Machine-learning estimates for known or invented materials (not simulated directly)

With ML-r2SCAN+rVV10, we obtain for a LuIr$_{2}$ (100) (Fd$\bar{3}$m)/SrTiO$_{3}$ (110) (Pm$\bar{3}$m) stack (remark: this method failed a lab check) a separation work of 2.19 J m⁻².

With ML-HSE06 + spin-orbit coupling, we obtain for the SiGe (Ge content 21.875%)/SiGe (Ge content 40.625%) heterojunction on Si(001) (remark: this method failed a lab check) an E$_{c}$(Si$_{0.59375}$Ge$_{0.40625}$) - E$_{c}$(Si$_{0.78125}$Ge$_{0.21875}$) of 0.07 eV.

With ML-r2SCAN+rVV10, we obtain for the zinc indium chromium selenide ZnInCrSe$_{4}$ [Imma] a hole eff. mass of 0.83 m0.

Calculations on a MoP (0001) (P$\bar{6}$m2)/NdGaO$_{3}$ (100) (Pnma) stack, lattice match 2 with ML-r2SCAN+rVV10 (remark: this method failed a lab check) yield a separation work of 2.43 J m⁻².

Calculations on MgTa on amorphous HfO2 with 4.5 O/nm² between them with ML-DFT-r2SCAN (remark: a learned potential made the glass; this method failed a lab check) yield an effective work function of 3.42 eV.

With ML-DFT-r2SCAN, we obtain for AlAg$_{2}$Ge$_{3}$BTe$_{7}$ [I$\bar{4}$] an ion-clamped dielectric constant (r²SCAN) of 13.7.

With ML-r2SCAN+rVV10, we obtain for the (20-21) surface of CaZn(SO4)2 [P-3] (from the bulk band edges) a VBM depth below vacuum of 8.48 eV.

Calculations on AgGeLa3Se7 [P6_3] with ML-r2SCAN+rVV10 yield a ΔH$_{f}$ of -1.63 eV atom⁻¹.

With ML-DFT-r2SCAN, we obtain for Sc$_{2}$V$_{2}$Ni$_{5}$Ru$_{2}$Pt$_{9}$ [P4/mbm] a ħω_p of 3.03 eV.

Calculations on a NbSi$_{2}$ contact to AlGaN$_{2}$ (0001) with ML-r2SCAN with HSE06 band edges (remark: this method failed a lab check) yield an n-type barrier height of 1.65 eV.

With ML-DFT-r2SCAN, we obtain for YbAlO3 [C2/m] a predicted bandgap energy of 0.57 eV.

Calculations on $\mathrm{Cu_{i}}$ migration in Cu$_{3}$AsAu$_{4}$ [Pmn2$_{1}$] (ion charge: 1, path: the easiest) with ML-r2SCAN on a learned potential's paths yield a diffusion barrier of 0.13 eV.